ML-DFT (r2SCAN) gives Gd12Si9Pb4S41 (P-3m1) a B_0 of 38.4 GPa.

ML-DFT (r2SCAN) predicts that intermetallic Sc6MnRh5 (C2/m) has a B_0 of 130 GPa.

ML-r2SCAN+rVV10 predicts that Ce3GeTe2 (R-3) has a B_0 of 49.4 GPa.

ML-r2SCAN+U gives lithium nickel vanadium oxide (LiNiVO4) (C2/c) a B_0 of 112 GPa.

ML-r2SCAN+rVV10 gives La6Ge2TeSe3 (C2/m) a B_0 of 65 GPa.

ML-r2SCAN+U predicts that indium chromium oxide (In3CrO6) (I-4m2) has a B_0 of 177 GPa.

ML-r2SCAN+rVV10 predicts that Cs2SnGeTe4 (C2) has a B_0 of 12.2 GPa.

ML-DFT (r2SCAN) predicts that potassium europium fluoride (KEuF4) (Pnma) has a B_0 of 65 GPa.